Machine-learning estimates, not calculations

{"formula": "BaHI(001) (P4/nmm)/LaAlO₃(011̄2) (R3̄c) junction", "xc": "estimated r²SCAN+rVV10", "work of separation [J/m^2]": 0.26}
{"formula": "Fe(110)/Li₂CO₃(001) interface", "xc": "estimated r²SCAN+rVV10", "remark": "this method failed a lab check: a work of adhesion's change between two substrates", "work of separation [J/m^2]": 0.56}